Machine-learning estimates for materials that may not exist

Formula; Space group; System; Method; Remark; Result
monoclinic SnMg2S3; #9; -; ML-DFT-r2SCAN; -; shear modulus 16.3 GPa
hexagonal ZrBa(10-10); #187; -; an ML model of the study of adsorption in HSE06+D4 (starting from r²SCAN's structures); -; adsorption energy of H by HSE06+D4 -0.90 eV
a-B0.66Si0.34O1.67; -; -; ML-r²SCAN+rVV10; a learned potential made the glass; density 2.05 g/cm³
monolayer α-In2Se3 (tetrahedral In down) contacted by TaN(110); -; -; ML-r²SCAN+rVV10 with HSE06 band edges; this method failed a lab check; electron barrier 0.47 eV
BeGeSb2; I-42d; (001) surface, from the bulk band edges; ML-DFT-r2SCAN; -; ionization energy 4.67 eV
orthorhombic P3O7F; #59; -; ML-DFT-HSE06; -; estimated band gap 7.48 eV
monoclinic Ba2Zn5GeAs2; #10; -; ML-DFT-r2SCAN; -; estimated band gap 0.00 eV
monoclinic RaO2(1 1 0); #15; -; ML-DFT-r2SCAN; -; ionization energy 3.38 eV
crystalline GaTi deposited on HfSiO4; -; -; ML-DFT-r2SCAN; a learned potential made the glass; unrelaxed work of separation 1.91 J/m²
monoclinic Na5NpS5; #12; substitutional P impurity at the S site, growth conditions giving the lowest defect formation energy; ML-r²SCAN+rVV10 with HSE06 band edges; further charges may be stable; formation energy with Fermi level in mid gap 1.67 eV
VCd deposited on Al2O3; -; -; ML-DFT-r2SCAN; a learned potential made the glass; unrelaxed work of separation 0.66 J/m²
trigonal ZrTa2Fe3; #164; -; ML-r²SCAN, quasi-harmonic to first order; -; mean linear thermal expansion at 300 K by r2SCAN 6.9 10⁻⁶/K